Neural-network predictions for known or invented materials (not calculations)

ML-r2SCAN with HSE06's shift run on GeO2-Ta2O5 glass (27.4 mol% Ta2O5, balance GeO2) (remark: a learned potential made the glass; this method failed a lab check) finished: predicted Tauc gap = 5.00 eV